{"compound": "a-ZrO2 covered by Sr3Tl, with 2 O/nm² at the interface", "method": "ML-r²SCAN", "remark": "a learned potential made the glass", "ideal work of separation with unrelaxed surfaces [J/m^2]": 3.19}
{"compound": "a-HfO2 covered by largely disordered La3Hf", "method": "ML-r²SCAN", "remark": "a learned potential made the glass", "ideal work of separation with unrelaxed surfaces [J/m^2]": 3.64}